Machine-learning estimates, not calculations

Crystal; Theory; Remark; W_sep [J/m2]
ZrH2(101) on an AgAlO2(10-10) substrate; ML-r2SCAN+rVV10; this method failed a lab check: work of separation; 1.56
P4/mmm CoPt(101) on Pn-3m Cu2O(111); ML-r2SCAN+rVV10; this method failed a lab check: work of separation; 2.14
Cmcm TaB(010) on P42/mnm MgF2(110); ML-r2SCAN+rVV10; this method failed a lab check: work of separation; 1.36
NiB(111) on a Zn2V2O7(110) substrate; ML-r2SCAN+rVV10; this method failed a lab check: work of separation; 1.19
RuTe2(100) on a LaP(100) substrate; ML-r2SCAN+rVV10; -; 0.67
V(110) on C(111) (diamond structure); ML-r2SCAN+rVV10; this method failed its lab check; 3.45
Pm-3m BaMoO3(100) on Pnma SrSnO3(010); ML-r2SCAN+rVV10; this method failed a lab check: work of separation; 2.99
Pm-3m LaMg(110) on Pnma PrScO3(001); ML-r2SCAN+rVV10; this method failed a lab check: work of separation; 1.74